# Properties predicted by machine learning for real and hypothetical materials

When MgGe4B2H4Cl2 [P21] is calculated with ML-r2SCAN+rVV10 (remark: without LO-TO splitting), the highest zone-center phonon frequency is 2347 cm-1.
When Cu_C in C10N2SeF6 [P21] is calculated with ML-DD-RSH-CAM (remark: further charges may be stable), the transition level above valence band (0/-1) is 2.64 eV.
We ran ML-HSE06 + spin-orbit coupling on the junction between AlP and GaAs1−xPx (x = 0.0625), strained to GaAs (110) (remark: this method failed a lab check) and found that its hole barrier from the first layer into the second is -0.92 eV.
We ran ML-r2SCAN+rVV10 on Ti3Cr2Si3C [P4/mmm] and found that its formation energy is -0.62 eV/atom.
When V_Cu in BaYCuTe3 [Cmcm] (defect formation energy minimized over growth conditions) is calculated with ML-r2SCAN+rVV10 with HSE06 band edges (remark: further charges may be stable), the formation energy with Fermi level in mid gap is -0.01 eV.
When CaSnO3/LaSc0.5In0.5O3 on KTa0.5Sb0.5O3(001) is calculated with an ML model of a dielectric-dependent hybrid + spin-orbit coupling (remark: this method failed a lab check), the electron barrier from the first layer into the second is 2.41 eV.
We ran ML-r2SCAN and r2SCAN+rVV10 on CaGeP2 [C2/c] and found that its electronic permittivity is 9.4.
We ran ML-r2SCAN with HSE06 band edges on the 6H-SiC(0001)/PdCoO2 interface (remark: this method failed a lab check) and found that its electron barrier is 1.47 eV.
When the cubic Na(110)/cubic BaSnO3(100) interface is calculated with ML-r2SCAN+rVV10 (remark: this method failed a lab check), the work of separation is 1.81 J/m².
When the GaSb(100)/Cr3Ge interface is calculated with ML-r2SCAN with HSE06 band edges (remark: this method failed a lab check), the electron barrier is 0.46 eV.
We ran ML-r2SCAN+U and PBEsol+U on Sr3FeO4F [I4/mcm] and found that its static dielectric constant is 20.6.
When Hf4FeN2 [Cmcm] is calculated with ML-r2SCAN, the formation energy is -1.18 eV/atom.